These calculated values have been blurred a little, so none is exact.

What does approximate r²SCAN give for the conduction band offset (Al₀.₅Ga₀.₅As relative to GaAs) of the Al₀.₅Ga₀.₅As/GaAs(001) interface? 0.3 eV.
The table lists the approximate r²SCAN charge-state transition level (+/0) referenced to the VBM for Vac_{N}–Vac_{Al} in AlN as about 1.07 eV.
Our approximate HSE06 with spin–orbit coupling estimate of the conduction band offset (Ge relative to Si₀.₁₈₇₅Ge₀.₈₁₂₅) for a Si₁₋ₓGeₓ (x = 0.8125)/Ge heterostructure on Si₀.₇₅Ge₀.₂₅(110) is 0.29 eV.
Evaluating the E_seg (bulk → site) for As for Si in the film (site 8, with 9 Ti as neighbours) at a contact of amorphous Ti0.62(Si,Ge)0.38 on Si0.5Ge0.5, sample 2 with approximate r2SCAN (VASP, unrelaxed) gives -1.24 eV.
If approximate HSE is used for C on N's site next to Zr on Al's site in wurtzite AlN (P63mc) (remark: C_N–Zr_Al(+4) may not be converged), the resulting association energy (energy cost of separating the pair) for (C_{N}–Zr_{Al})⁴⁺ from C_{N}³⁺ + Zr_{Al}⁺ is about -0.7 eV.
In the case of Siᵢ–Al_{Si} in Si (remark: Al_Si–Si_i(+2) has rearranged away from the named sites), the association energy (energy cost of separating the pair) for Fermi level at the valence band maximum from approximate HSE is about 2.14 eV.
Question: For an InₓAl₁₋ₓAs (x = 0.8125)/In₀.₄₃₇₅Ga₀.₅₆₂₅As₀.₆₈₇₅Sb₀.₃₁₂₅ heterostructure on InP(001), what is the conduction band offset (In₀.₄₃₇₅Ga₀.₅₆₂₅As₀.₆₈₇₅Sb₀.₃₁₂₅ relative to In₀.₈₁₂₅Al₀.₁₈₇₅As) in approximate HSE06 with spin–orbit coupling? Answer: 0.01 eV.
The value we adopt for the approximate HSE association energy (energy cost of separating the pair) for neutral pair from neutral constituents of Vac_{O}–Al_{Y} in cubic Y₂O₃ (Ia3̄) is 0.41 eV.
